Surrogate-model predictions

Formula & Theory & Remark & Separation work [J m-2] \\
\hline
I4/mmm MoSi2(001) on Pm-3n Cr3Si(100) & ML-estimated r2SCAN+rVV10 & - & 4.28 \\
tetragonal Fe2B(001)/hexagonal Nb3Te4(10-10) & ML-estimated r2SCAN+rVV10 & - & 2.41 \\
I41md NbP(001) on Pnma Sr3GeO(010) & ML-estimated r2SCAN+rVV10 & this method failed a lab check: work of separation & 1.55 \\
rosiaite-type PbSb2O6(10-12)/orthorhombic PdS2(001) & ML-estimated r2SCAN+rVV10 & - & 0.42 \\
I-42m Cu2CdSiTe4(001) on Fm-3m MgSe(100) & ML-estimated r2SCAN+rVV10 & - & 0.37 \\
cubic MgAg(100)/cubic CuCl(100) & ML-estimated r2SCAN+rVV10 & this method failed a lab check: work of separation & 1.29 \\
tetragonal Mn2Au(110)/monoclinic TiO(001) & ML-estimated r2SCAN+rVV10 & - & 2.17 \\
orthorhombic HfSi2(010)/cubic ThN(100) & ML-estimated r2SCAN+rVV10 & - & 3.82 \\